Approximate values from a learned model (not first-principles results)

[ML-r²SCAN with hybrid band edges] amorphous Al0.6Sn0.4O1.24N0.31 on Ga2AsP (remark: a learned potential made the glass; this method failed a lab check): electron barrier = -0.30 eV
[ML-r²SCAN with hybrid band edges] a-AlBO3 deposited on Si (remark: a learned potential made the glass; this method failed a lab check): electron barrier = 2.38 eV
[ML-r²SCAN with hybrid band edges] amorphous Hf0.5Si0.5O1.71N0.19 on GaN (remark: a learned potential made the glass; this method failed a lab check): electron barrier = 2.67 eV
[ML-r²SCAN with hybrid band edges] a-Ca2Dy2O5 deposited on GaN (remark: a learned potential made the glass; this method failed a lab check; 4f levels left out): electron barrier = 1.21 eV
[ML-r²SCAN with hybrid band edges] amorphous Ga0.8Zr0.2O1.6 on monolayer MoTe2 (remark: a learned potential made the glass; this method failed a lab check): electron barrier = 0.16 eV
[ML-r²SCAN with hybrid band edges] a-Tb0.7Ba0.3O0.98N0.25 deposited on GaN (remark: a learned potential made the glass; this method failed a lab check; 4f levels left out): electron barrier = 0.77 eV
[ML-r²SCAN with hybrid band edges] a-Si0.8Lu0.2O1.38N0.35 deposited on GaN (remark: a learned potential made the glass; this method failed a lab check): electron barrier = 3.11 eV
[ML-r²SCAN with hybrid band edges] a-Cd0.7Ta0.3O1.45 deposited on 4H-SiC (remark: a learned potential made the glass; this method failed a lab check): electron barrier = -1.51 eV
[ML-r²SCAN with hybrid band edges] a-LuCaO4 deposited on GaN (remark: a learned potential made the glass; this method failed a lab check): electron barrier = 1.72 eV
[ML-r²SCAN with hybrid band edges] a-DyO1.09N0.27 deposited on InP (remark: a learned potential made the glass; this method failed a lab check; 4f levels left out): electron barrier = 1.87 eV
[ML-r²SCAN with hybrid band edges] a-Al0.8Ti0.2O1.6 deposited on ML MoSe2 (remark: a learned potential made the glass; this method failed a lab check): electron barrier = 1.20 eV
[ML-r²SCAN with hybrid band edges] a-Nb0.7Si0.3O2.35 deposited on AlGaAs2 (remark: a learned potential made the glass; this method failed a lab check): electron barrier = -0.05 eV
[ML-r²SCAN with hybrid band edges] a-Zr0.7Mg0.3O1.7 deposited on 4H-SiC (remark: a learned potential made the glass; this method failed a lab check): electron barrier = 0.46 eV
[ML-r²SCAN with hybrid band edges] a-Zr0.8Y0.2O1.2 deposited on GaN (remark: a learned potential made the glass; this method failed a lab check): electron barrier = 1.12 eV
[ML-r²SCAN with hybrid band edges] amorphous Sr0.5Hf0.5S0.91N0.39 on GaN (remark: a learned potential made the glass; this method failed a lab check): electron barrier = 1.08 eV
[ML-r²SCAN with hybrid band edges] a-Ge0.7Nb0.3O2.15 deposited on GaAs (remark: a learned potential made the glass; this method failed a lab check): electron barrier = 1.08 eV
[ML-r²SCAN with hybrid band edges] a-Er2Si2O7 deposited on InP (remark: a learned potential made the glass; this method failed a lab check; 4f levels left out): electron barrier = 3.34 eV
[ML-r²SCAN with hybrid band edges] a-Hf2Lu2O7 deposited on 4H-SiC (remark: a learned potential made the glass; this method failed a lab check): electron barrier = 0.56 eV
[ML-r²SCAN with hybrid band edges] a-Lu0.6Al0.4O1.09N0.27 deposited on GaN (remark: a learned potential made the glass; this method failed a lab check): electron barrier = 1.44 eV
[ML-r²SCAN with hybrid band edges] a-Al0.6Zn0.4O0.95N0.24 deposited on GaN (remark: a learned potential made the glass; this method failed a lab check): electron barrier = 1.05 eV
[ML-r²SCAN with hybrid band edges] a-Ti0.8Zn0.2O1.8 deposited on ML WSe2 (remark: a learned potential made the glass; this method failed a lab check): electron barrier = -0.05 eV
[ML-r²SCAN with hybrid band edges] a-Hf0.6Al0.4O1.8 deposited on ML WS2 (remark: a learned potential made the glass; this method failed a lab check): electron barrier = 1.97 eV
[ML-r²SCAN with hybrid band edges] a-Si0.8Tm0.2O1.9 deposited on InAlAs2 (remark: a learned potential made the glass; this method failed a lab check; 4f levels left out): electron barrier = 2.94 eV
[ML-r²SCAN with hybrid band edges] amorphous Al0.6Ga0.4O1.5 on monolayer WSe2 (remark: a learned potential made the glass; this method failed a lab check): electron barrier = 0.32 eV